Values estimated by a neural network for possibly hypothetical materials:

Calculations on Nb36ZnSi23 [Pmm2] with ML-r2SCAN meta-GGA yield a shear modulus of 118 GPa.